1. orthorhombic Mn$_9$N (No. 65): ML-DFT (r2SCAN) predicted bandgap 0.0 eV
2. trigonal CaBe$_2$Sb$_2$ (No. 164): ML-r2SCAN+rVV10 predicted bandgap 0.4 eV
3. tetragonal LaAsO$_4$(100) surface (No. 141): ML-DFT (r2SCAN) E$_{vac}$ − E$_{VBM}$ 7.4 eV
4. triclinic HfTe$_7$Se$_8$O$_{32}$(1$\bar{1}$1) surface (No. 1): ML-r2SCAN+rVV10 E$_{vac}$ − E$_{VBM}$ 6.6 eV
5. 37.9Ta$_2$O$_5$-31.7ZnO-30.3ZrO$_2$ glass (mol%): ML-r2SCAN+rVV10 (remark: a learned potential made the glass) density 7.1 g/cc
6. amorphous HfO$_2$ covered by Rh$_3$Ru: ML-DFT (r2SCAN) (remark: a learned potential made the glass) work per unit area to separate the interface without relaxation 1.8 J m⁻²
7. monoclinic KB$_{18}$N$_{18}$(N$_3$) (No. 6): ML-r2SCAN+rVV10 modulus of rigidity 75 GPa
8. monoclinic K$_2$Sc$_2$TiS$_6$ (No. 12), 300 K: ML-DFT (r2SCAN) lattice thermal conductivity without isotope scattering 2.2 W/mK
9. Si$_{0.56}$Ta$_{0.28}$Y$_{0.16}$O$_{1.254}$N$_{0.537}$ glass: ML-DFT (r2SCAN) (remark: a learned potential made the glass) predicted electronic gap counting tail states 2.8 eV
10. Mo(110)/1L WSi$_2$N$_4$: ML-r2SCAN+rVV10 energy per unit area to separate the interface into unrelaxed slabs 0.9 J m⁻²
11. Si$_{0.67}$Sr$_{0.33}$O$_{0.87}$N$_{0.533}$ glass: an ML model of a learned potential density 3.4 g/cc
12. monoclinic In$_2$NpBr$_6$ (No. 14): ML-hybrid DFT (HSE06) predicted bandgap 2.1 eV
13. amorphous As16Sb21Ge14Se35Te14: an ML model of a learned potential density 5.0 g/cc
14. monoclinic In(TeO$_3$)Br (No. 14): ML-r2SCAN+rVV10 hole mass 3 m_e
15. cubic FeCo$_2$P (No. 225): ML-DFT (r2SCAN) E$_f$ -0.3 eV atom⁻¹
16. NiHf8Si4Te8 (R-3m), (0001) surface: ML-RPBE DFT-RPBE COOH adsorption energy 0.4 eV
17. monoclinic Ra$_2$Bi$_2$Si$_4$O$_{13}$ (No. 15): ML-DFT (r2SCAN) conduction-band effective mass 1.9 m_e
18. SrZnF$_4$(101)/Mg$_2$Ge(110) heterojunction: ML-r2SCAN+rVV10 with HSE06 band edges valence band offset ΔE$_v$ (positive if lower in Mg$_2$Ge) -6.1 eV
19. KMg4Ga6 (I4/mmm), (105) surface: ML-DFT (r2SCAN) surface energy σ 0.6 J m⁻²
20. SrGeBi16Pd14 (Cmcm): ML-PBEsol with spin–orbit coupling electrical resistivity at 300 K 57 uOhm cm
21. NbSe$_2$/1L BiOI: ML-r2SCAN+rVV10 with HSE06 band edges (remark: this method failed a lab check) Schottky barrier height for electrons 0.9 eV
22. monoclinic Y$_2$Sc$_{15}$VNi (No. 6): ML-DFT (r2SCAN) predicted bandgap 0.0 eV
23. orthorhombic Cu$_2$CdGeS$_4$ (No. 31), In$_{\mathrm{Cd}}$: ML-DD-RSH-CAM (remark: further charges may be stable) donor level (1+/0) above E$_v$ 2.1 eV
24. amorphous SrO/1L MoS$_2$ stack: ML-r2SCAN with hybrid band edges (remark: a learned potential made the glass; this method failed a lab check) conduction band offset ΔE$_c$ (positive if lower in MoS$_2$) 2.7 eV